Rough figures, taken from calculations and perturbed at random

Task: estimate the approximate HSE06 result for Y on the Hf site next to N on the O site (Y_Hf–N_O) in orthorhombic HfO₂ (hafnium oxide) [Pca2₁].
Answer: binding energy (positive if they attract) (N_O(+2) + Y_Hf(-1) → N_O–Y_Hf(+1)) 0.14 eV

Task: estimate the approximate r²SCAN result for O-vacancy-assisted migration of O-site C in β-gallium oxide [C2/m] (neutral charge state).
Answer: migration barrier (along [0 1 0]) 2.68 eV